A fitted model's guesses for real and hypothetical materials.

When Ba10V6O25 in P-6 is calculated with ML-r²SCAN+rVV10, the K_0 is 60 GPa.
When NiHf15O32 in P1 is calculated with ML-r2SCAN, the K_0 is 212 GPa.